Rough figures, taken from calculations and perturbed at random

Task: estimate the approximate r2SCAN result for the Ni interstitial in charge state +1 in rhombohedral LaAlO3 (unpaired electrons: 1).
Answer: kinetic barrier to long-range diffusion (in all three dimensions) 2.6 eV

Q: What does approximate HSE06 give for a single N interstitial in the first coordination shell of As substituting for N in wurtzite GaN (remark: As_N–N_i(+3) has rearranged away from the named sites)?
A: The ε(+3/+1) above the valence band maximum is 1.72 eV.

Q: What does approximate HSE06 give for an extra, interstitial O atom next to an O atom at an interstitial site in bixbyite Y2O3?
A: The ε(0/-2) above the valence band maximum is 1.86 eV.

Task: estimate the approximate r2SCAN result for the Fe interstitial in charge state 0 in ZrO2 (monoclinic, unpaired electrons: 2).
Answer: migration barrier (within the (1 0 0) plane) 1.96 eV

Q: What does approximate HSE06 give for a complex of a single S atom replacing C and the N-on-C substitution at nearest-neighbour separation in 4H-SiC (P63mc)?
A: The (+1/0) level measured from the valence band maximum is 2.95 eV.

Q: What does approximate HSE06 give for the nearest-neighbour configuration of the Si_Al substitutional defect and S substituting for N in 2H-AlN?
A: The +1/0 charge-state transition energy above the VBM is 4.45 eV.

Task: estimate the approximate HSE06 result for the nearest-neighbour configuration of the O vacancy and substitutional Sr on the Hf site in polar orthorhombic HfO2.
Answer: thermodynamic 0/-1 level above the valence band 4.13 eV

Task: estimate the approximate r2SCAN result for vacancy-mediated F_O (V_O partner), q = +3 in TiO2 (anatase) (remark: The guest and the vacancy have formal charges of one sign, so they may repel, and be kept together only by the definition; The lowest form's or the saddle's largest moves, in the smaller cell and then in HSE06, add up to over 0.8 Å, so HSE06's value is less sure).
Answer: hopping barrier for long-range diffusion (in all three dimensions) 1.24 eV